These calculated values have been blurred a little, so none is exact.

The approximate r²SCAN pair binding energy (energy released on pairing) for Al_Zr (q = 0) + Mg_Zr (q = 0) → (Al_Zr–Mg_Zr) (q = 0) for the magnesium–aluminum complex (Mg_Zr–Al_Zr) in monoclinic zirconium(IV) oxide (P2_1/c, no. 14) (remark: the host may rearrange around Al_Zr–Mg_Zr(0)) is about 1.06 eV.
The pair binding energy (energy released on pairing) for neutral defects obtained with approximate HSE06 for the fluorine–phosphorus complex (F_i–P_Ge) in zincblende Si0.5Ge0.5 (chemically ordered alloy) (remark: F_i can rearrange into a lower defect) is 1.7 eV.
Approximate r2SCAN+rVV10 | P63/mmc La(0001) on Cmcm CrB(111) | W_sep | about 3.12 J m-2
As for the nickel–aluminum complex (Ni_i–Al_Si) in diamond cubic elemental silicon (Fd-3m, no. 227), the pair binding energy (energy released on pairing) for neutral defects with approximate HSE06 comes out at about 0.55 eV.
With exchange and correlation described by approximate r2SCAN+rVV10 with HSE06 band edges, the ΔEv (Sr2Si relative to LaAsTe) for an orthorhombic Sr2Si(001)/orthorhombic LaAsTe(100) heterostructure is 0.08 eV.
If you need the (0/1-) defect level above the top of the valence band for a nitrogen-for-oxygen substitution in hexagonal lanthanum sesquioxide (P-3m1, no. 164), approximate HSE06 gives about 1.99 eV.
Result for a-Ti0.33(Si,Ge)0.67/Si0.5Ge0.5 (contact sample 2, dopant: P on Ge, plane 4, site 4, NN: 1 Ge, 3 Si), approximate HSE06 (VASP, unrelaxed) level, energy of segregation from the bulk: about -0.79 eV.
This section concerns Sn on In's site next to Sn on In's site in bixbyite In2O3 (Ia-3), whose pair binding energy (energy released on pairing) for Fermi energy at mid-gap in approximate HSE06 is about -0.32 eV.
We consider the hydrogen–calcium complex (H_i–Ca_Y) in cubic yttrium sesquioxide (Ia-3, no. 206), for which the approximate r²SCAN pair binding energy (energy released on pairing) for Ca_Y (q = -1) + H_i (q = +1) → (Ca_Y–H_i) (q = 0) is about 0.7 eV.
Here the site-energy difference ΔE (Al0.25Ga0.75As interior − GaAs interior) for substitutional Bi on the As site at the Al0.25Ga0.75As/GaAs(001) interface (1.56×10¹⁴ atoms/cm²) is given by approximate r²SCAN as 0.22 eV.
